Estimates, from a fitted model

For each compound: ML-estimated c-axis length [angstroms]; ML-estimated bulk modulus [gigapascals]; ML-estimated Debye temperature θ_D [K]; ML-estimated highest phonon frequency [cm-1]
Ca11Zr2N10 (P4_2/mnm): 8.44, 87, 464, 666
Y2Ni2Si (P4/mbm): 4.083, 96, 316, 307
Eu4Au3 (R3c): 9.09, 36.7, 136, 128
Sr8Cl3O10 (I4/mmm): 11.20, 67, 334, 617
LaMgAgAs2 (P-3m1): 6.61, 60, 278, 253
SrGe6 (P4/nbm): 6.71, 58, 279, 236
Ni3Ta2CoO9 (P-3c1): 11.63, 187, 473, 793
MnHg(SCO)4 (I-4): 8.01, 17.7, 200, 1673